- F6 K2 Sn1 (space group P-3m1): ML-HSE06 reflectance below the gap 0.0305
- C10H24HgCl2N4S2 (space group P-1): ML-HSE06 reflectance below the gap 0.0657
- Cl1 Mg2 O4 V1 (space group Pbcm): ML-r²SCAN reflectance below the gap 0.079
- YAgF4 (space group I41md): ML-r²SCAN reflectance below the gap 0.0438
- CaHf(SO4)3 (space group R3c): ML-r²SCAN reflectance below the gap 0.0463
- Ag2 Ba1 P2 Sr1 (space group P-3m1): ML-r²SCAN reflectance below the gap 0.288
- C8H10Cu4O13 (space group C2): ML-r2SCAN and r2SCAN+rVV10 reflectance below the gap 0.071
- langasite-type Sr3Al3NbSi2O14: ML-HSE06 reflectance below the gap 0.071